At the ML-r2SCAN with HSE06 band edges level, RhAs on GaAs(001) (remark: this method failed a lab check) shows an electron barrier of 0.76 eV.
According to ML-r2SCAN with HSE06 band edges, a film of V2AlC on 4H-SiC (000-1) (remark: this method failed a lab check) has an electron barrier of 0.69 eV.